Learned estimates of DFT results for materials that may not exist

With ML-r²SCAN, we obtain for the (103) surface of FePt3 (Pmmm) a surface formation energy of 1.9 J m⁻².